Ba3SrY2Sb2O12 (space group R3), Sb migration by the vacancy mechanism, charge: 1, path: the easiest by ML-r2SCAN on a learned potential's paths → migration barrier 3.08 eV
TaGeO4 (space group I41/a), Ta migration by the interstitial mechanism, charge: 4, path: the easiest by ML-r2SCAN on a learned potential's paths → migration barrier 2.49 eV